{"formula": "ordered AlSb₀.₅As₀.₅", "sg": "I4̄2d", "case": "magnesium dopant on an aluminum site (Mg_Al)", "xc": "ML-DD-RSH-CAM", "remark": "further charges may be stable", "charge-state transition level (0/−1) under the CBM [eV]": 1.84}
{"formula": "Sc₈SiP₃Se₄", "sg": "R3̄m", "xc": "ML-r2SCAN+rVV10", "optical reflectivity R at 450 nm [%]": 32.2}